To the reader: each result here is what a machine-learned model estimates the named functional would give, not a calculation or measurement. Some random noise has been added.

Question: For one Be atom in place of a host Zn atom paired with the Cr-on-Zn substitution at nearest-neighbour distance in crystalline InGaZnO4, with Ga and Zn ordered in rows, what is the neutral-pair binding energy (positive when the pair is more stable than its separate neutral parts) in surrogate HSE06? Answer: 0.96 eV.
In the case of the nearest-neighbour configuration of the Na interstitial and an extra Co atom between lattice sites in zinc-blende InP, the binding energy (drop in energy from two distant neutral defects to one neutral pair) from surrogate HSE06 is 1.4 eV.
Applied to the first-neighbour pair formed by one La atom in place of a host Sn atom and one Hf atom in an interstitial position in SnO (P4/nmm), surrogate HSE06 gives the pair dissociation energy (energy needed to split the neutral pair into isolated neutral defects) as 0.3 eV.
Question: For Ti occupying one Si site with one F atom in an interstitial position as its nearest neighbour in 4H-SiC, what is the association energy (energy released on pairing, with all species neutral) in surrogate HSE06? Answer: 1.44 eV.
Turning to the 1NN complex of Co substituting for Zn with an interstitial Zn atom in ZnO, the surrogate HSE06 pair binding strength (energy by which the neutral pair lies below its separate neutral constituents) amounts to about 1.5 eV.
Modelling substitutional O on the Se site next to the Cr_Mo substitutional defect in monolayer MoSe2 with surrogate HSE06, one finds that the binding energy (neutral pair relative to its separate neutral parts, positive if bound) is 0.21 eV.
Applied to the first-neighbour pair formed by Ni substituting for Si and substitutional In on the Si site in 4H-SiC, surrogate HSE06 gives the defect binding energy (pair and separate parts all uncharged, positive means bound) as 0.4 eV.
Q: What is the surrogate HSE06 neutral binding energy (referenced to the two isolated neutral defects, positive if pairing is favoured) for Be on the Cu sublattice in the first coordination shell of F at a site normally held by O in Cu2O (Pn-3m)? A: 2.3 eV.
Applied to rhombohedral LaAlO3 with a vacant Al site sitting right next to S at a site normally held by O, surrogate HSE06 gives the pair dissociation energy (energy needed to split the neutral pair into isolated neutral defects) as about 1.4 eV.
Question: For the N_i defect with substitutional Al on the B site as its nearest neighbour in bulk hexagonal BN, what is the pair dissociation energy (energy needed to split the neutral pair into isolated neutral defects) in surrogate HSE06? Answer: 0.82 eV.
With exchange and correlation described by surrogate HSE06, the neutral-pair binding energy (positive when the pair is more stable than its separate neutral parts) for Cr occupying one Ga site and interstitial B side by side in zinc-blende GaSb is 1.9 eV.
Next is the first-neighbour pair formed by the N monovacancy and one Te atom in place of a host N atom in wurtzite GaN, where surrogate HSE06 puts the neutral binding energy (referenced to the two isolated neutral defects, positive if pairing is favoured) at about 1.4 eV.
For the nearest-neighbour pair of Cl substituting for Te and the Na_i defect in zinc-blende CdTe (remark: all defects neutral), the pair binding energy at the surrogate HSE06 level of theory is about 0.5 eV.
In the surrogate HSE06 description of the 1NN complex of an extra F atom between lattice sites with an empty Si lattice site in zircon, ZrSiO4, the binding energy (separated minus paired, all defects neutral) is 4.2 eV.
As for the Sc-on-La substitution as a nearest neighbour of Fe at an interstitial site in La2O3, the defect-pair binding energy (all species neutral, positive for attraction) with surrogate HSE06 comes out at 1.5 eV.
For the pairwise binding energy for one Cr atom adsorbed on the sheet and substitutional O on the Se site on neighbouring sites in monolayer WSe2 (remark: all defects neutral), the surrogate HSE06 value is 0.70 eV.
With exchange and correlation described by surrogate HSE06, the pair binding strength (energy by which the neutral pair lies below its separate neutral constituents) for a pair of adjacent defects in crystalline InGaZnO4, with Ga and Zn ordered in rows comprising the F_O substitutional defect and Sc substituting for Zn is 0.67 eV.
The value we adopt for the surrogate HSE06 pair binding energy (energy of the isolated neutral defects minus that of the neutral pair) of substitutional Si on the S site in the first coordination shell of the Ge_W substitutional defect in monolayer WS2 is 1.6 eV.
